Estimates for ideal, clean interfaces

At the estimated r2SCAN+rVV10 level, Sc(0001)/PdSi(011) (MnP structure) (remark: this method has passed no lab check, and failed one on pairs that react) shows an interfacial work of separation of 3.85 J m⁻².
According to estimated r2SCAN+rVV10, Sb2S3(100) [Pnma]/ThNiSn(110) [F-43m] has an interfacial work of separation of 1.86 J m⁻².
According to estimated r2SCAN+rVV10, Pnma HfSi(210) on I4/mcm Hf2Si(101) has an interfacial work of separation of 2.97 J m⁻².
At the estimated r2SCAN+rVV10 level, PbSb2O6(11-20) [P-31m]/TiO2(101) [P42/mnm] shows an interfacial work of separation of 1.19 J m⁻².
At the estimated r2SCAN+rVV10 level, Zr5Si3(10-10) [P63/mcm]/TbMg(100) [Pm-3m] shows an interfacial work of separation of 2.79 J m⁻².
At the estimated r2SCAN+rVV10 level, Au(111) [Fm-3m]/CoB(001) [Pnma] shows an interfacial work of separation of 3.11 J m⁻².
At the estimated r2SCAN+rVV10 level, Nb(110) on PbF2(111) (fluorite structure) (remark: this method failed a lab check: a work of adhesion's change between two substrates) shows an interfacial work of separation of 1.47 J m⁻².
At the estimated r2SCAN+rVV10 level, AgInSe2(101) [I-42d]/ZnTe(110) [F-43m] shows an interfacial work of separation of 0.3 J m⁻².